Values estimated by a neural network for real and hypothetical materials (not first-principles results)

We ran ML-r2SCAN+U shifted to the HSE06 gap on BaSnV<sub>2</sub>O<sub>8</sub> [P-3, #147] and found that its Abbe coefficient is 28.8.